Compound, Space group, System, Method, Surface energy per unit area [J/m²]
MnCu12Ga3, P4/mmm, (103)-oriented surface, ML-DFT-r2SCAN, 1.51
Ti2VSc2, R-3m, (10-11) surface, ML-DFT-PBEsol, 1.59